Output of a DFT surrogate for possibly hypothetical materials (not first-principles results):

Sc6VIn5 (Cmmm) / ML-r2SCAN / solar energy absorption of an opaque layer: 47.0 %